Estimates, from a fitted model

# ML-estimated bandgap [electron volts]; ML-estimated volume per atom [Å^3]
BaZnS2 3.40 24.4
Ga<sub>1.96</sub>In<sub>0.04</sub>Se<sub>3</sub> 2.23 24.7
Tl<sub>2</sub>SiIn<sub>2</sub>S<sub>6</sub> 2.59 25.9
Bi<sub>0.9</sub>Sb<sub>1.1</sub>Te<sub>2</sub>S 0.30 30.3
AgBaGdSe3 (Cmcm) 2.12 27.0
Sn<sub>0.24</sub>Te<sub>0.35</sub>Pb<sub>0.65</sub>Se<sub>0.76</sub> 0.22 29.7
Hf<sub>0.99</sub>Si<sub>0.01</sub>O<sub>2</sub> 5.84 11.38
GdTe<sub>3</sub>TlZn 1.31 31.5
Cd<sub>3</sub>N<sub>2</sub> 0.41 15.48
SnSe<sub>0.75</sub>Te<sub>0.25</sub> 0.51 28.7
Cs<sub>2</sub>Ag<sub>2</sub>SnS<sub>4</sub> 2.79 29.3
LaScS<sub>2.85</sub>Te<sub>0.15</sub> (Pnma, No. 62) 1.93 22.9
Fe<sub>7</sub>Pb<sub>3</sub>O<sub>15</sub> 1.80 12.89
InSnTe 0.48 30.9
Cd<sub>0.9991</sub>V<sub>0.0009</sub>Se 1.76 28.1
Au0.0014Al0.0446Ge0.945Sn0.009 0.63 22.8
Zn<sub>0.24</sub>Cu<sub>0.76</sub>Al<sub>2</sub>O<sub>4</sub> (Fd-3m, No. 227) 2.88 9.35
TlAg<sub>5</sub>Te<sub>3</sub> (P4<sub>2</sub>/mnm, No. 136) 0.46 25.1
InCoO<sub>3</sub> 1.48 10.30
BaNb<sub>2</sub>Bi<sub>2</sub>O<sub>9</sub> 3.39 13.96
Rb2LiNbSe4 2.40 31.9
GdBr₀.₀₆Cl₂.₉₄ 5.53 24.3
Y<sub>3</sub>RuO<sub>7</sub> 1.45 12.65
Na<sub>3</sub>As<sub>2</sub>B 1.90 24.8
Tl1.98Cu0.02TeS3 (Pnma) 1.56 27.6
Hg<sub>0.6</sub>Be<sub>0.4</sub>S 2.04 20.0
Ba<sub>0.96</sub>Sr<sub>0.04</sub>NiS<sub>2</sub> 0.65 21.8
AgAl(PSe<sub>3</sub>)<sub>2</sub> (R-3, No. 148) 2.15 23.4
Zn<sub>0.5</sub>Ca<sub>0.5</sub>O 4.38 12.37
Cu<sub>1.81</sub>Bi<sub>0.19</sub>O (Pn-3m, No. 224) 2.19 13.70
Sr<sub>2</sub>HgSe<sub>3</sub> 1.99 28.6
NaBeP (F-43m, No. 216) 2.14 17.05